Estimates for ideal, clean interfaces

P4/mbm V3B2(100) on Pnma CsPbBr3(010) by surrogate r²SCAN+rVV10 (remark: this method failed a lab check: work of separation) -> work of separation 1.86 J/m²
Fm-3m InTe(100) on P63/mmc V2GaC(0001) by surrogate r²SCAN+rVV10 -> work of separation 2.45 J/m²
Im-3m Cs(110) on Fd-3m LaNi2(110) by surrogate r²SCAN+rVV10 -> work of separation 0.57 J/m²
film of Ga (010) on Ta2C (0001) by surrogate r²SCAN+rVV10 (remark: this method has passed no lab check, and failed one on pairs that react) -> work of separation 3.87 J/m²